- non-crystalline Si0.86Ca0.14O1.11N0.5: ML-r2SCAN+rVV10 (remark: a learned potential made the glass) mass density ρ_m 2.64 g cm⁻³
- amorphous Ta48Hf34Al11Nb7 oxide: ML-r2SCAN+rVV10 (remark: a learned potential made the glass) mass density ρ_m 7.59 g cm⁻³
- amorphous Hf58Nb24Ti18 oxide: ML-r2SCAN+rVV10 (remark: a learned potential made the glass) mass density ρ_m 7.25 g cm⁻³
- amorphous Nb54Ni29W17 oxide: ML-r2SCAN+rVV10 (remark: a learned potential made the glass) mass density ρ_m 4.80 g cm⁻³
- non-crystalline Nb2O5-doped HfO2 (11.7 mol% Nb2O5): ML-r2SCAN+rVV10 (remark: a learned potential made the glass) mass density ρ_m 8.37 g cm⁻³
- amorphous Si96Ti4 oxide: ML-r2SCAN+rVV10 (remark: a learned potential made the glass) mass density ρ_m 2.24 g cm⁻³
- amorphous Sc65Ba23Pt12 oxide: ML-r2SCAN+rVV10 (remark: a learned potential made the glass) mass density ρ_m 4.89 g cm⁻³
- amorphous Ti80Nb15Si3La2 oxide: ML-r2SCAN+rVV10 (remark: a learned potential made the glass) mass density ρ_m 4.07 g cm⁻³
- amorphous Sc65Ni18Si17 oxide: ML-r2SCAN+rVV10 (remark: a learned potential made the glass) mass density ρ_m 3.79 g cm⁻³
- amorphous B68Ni32 oxynitride with 29% N: ML-r2SCAN+rVV10 (remark: a learned potential made the glass) mass density ρ_m 2.85 g cm⁻³
- non-crystalline Al0.48Si0.41Ca0.11O0.81N0.56: ML-r2SCAN+rVV10 (remark: a learned potential made the glass) mass density ρ_m 2.95 g cm⁻³
- non-crystalline SnO2-In2O3-GeO2 (molar ratio 51.9:23.5:24.7): ML-r2SCAN+rVV10 (remark: a learned potential made the glass) mass density ρ_m 6.30 g cm⁻³